formula, space group, functional, solar absorptance of an opaque sample [%]
tetragonal intermetallic Zr4Ru5Ga, P4/mmm, ML-r2SCAN, 46.5
La2Pd4AlSi3, P-4m2, ML-r2SCAN, 41.0
tetragonal barium calcium zinc germanide (Ba2CaZn2Ge3), P4mm, ML-r2SCAN, 52.2
orthorhombic Sr3Ge3Sn8, Immm, ML-r2SCAN, 31.7
trigonal intermetallic Sc2Ni3PtIn2, P3m1, ML-r2SCAN, 41.0
tetragonal Mg2V3Fe12GeRh, P-4m2, ML-r2SCAN, 39.3
rhombohedral intermetallic Mg4Au2Pd, R-3m, ML-r2SCAN, 26.3
orthorhombic intermetallic Sc2AuIn5, Pbam, ML-r2SCAN, 34.6
tetragonal cesium copper sulfide (Cs6CuS4), I-42m, ML-r2SCAN, 85.0
monoclinic intermetallic Mo2Re3Zn2, C2/m, ML-r2SCAN, 40.9
orthorhombic intermetallic Sr3Fe, Cmcm, ML-r2SCAN+rVV10, 41.5
Sc4VMoPd2, P4/nmm, ML-r2SCAN, 41.4
orthorhombic protactinium manganese silicide (PaMnSi2), Cmcm, ML-r2SCAN, 44.5
tetragonal intermetallic Sn12Zn3Al, P4/mmm, ML-r2SCAN, 13.0
tetragonal intermetallic TaMn2, I4/mmm, ML-r2SCAN, 42.0
LaHf6Ga6, Immm, ML-r2SCAN, 43.9
rhombohedral intermetallic Zn4V2Al, R-3m, ML-r2SCAN, 42.3
cubic intermetallic HfNb2Mo, F-43m, ML-r2SCAN, 32.5
tetragonal calcium lutetium selenide (Ca4LuSe5), I4/mmm, ML-r2SCAN+rVV10, 74.1
hexagonal yttrium niobium indium silicide (Y3NbIn3Si2), P-62m, ML-r2SCAN, 49.0
monoclinic Rb3TeRh2, C2/c, ML-r2SCAN, 66.4
BaSr4Ca2Y2Pd6, Immm, ML-r2SCAN, 44.0
triclinic C2Rh2Zn5, P-1, ML-r2SCAN, 47.0
La4Co3Al16, P4/mmm, ML-r2SCAN, 43.0